ML-G0W0 with spin-orbit coupling gives ScAlTe3 [Cmc21, no. 36] an estimated band gap of 1.6 eV.

ML-hybrid DFT (HSE06) gives V2Bi5Sb4Mo4Se16 [R-3m] an estimated band gap of 0.9 eV.

ML-HSE06+D3 predicts that In2Co3Ag4Mo3Se18 [R-3m] has an estimated band gap of 0.0 eV.

ML-hybrid DFT (HSE06) predicts that LiYS2 [R-3m] has an estimated band gap of 2.9 eV.

ML-DD-RSH-CAM with spin-orbit coupling gives orthorhombic Pb2MgWO6 an estimated band gap of 3.7 eV.

ML-hybrid DFT (HSE06) gives Au4HfS8 [P-3m1, no. 164] an estimated band gap of 0.9 eV.

ML-DD-r2SCANH with spin-orbit coupling predicts that K2Ba5Na3H15 [Pnma, no. 62] has an estimated band gap of 4.7 eV.

ML-hybrid DFT (HSE06) predicts that Te7GaAl2 [Cmmm] has an estimated band gap of 0.0 eV.